OPRh (P2$_1$3) by ML-r²SCAN → vibrational contribution to the free energy at 200 K 62 meV per atom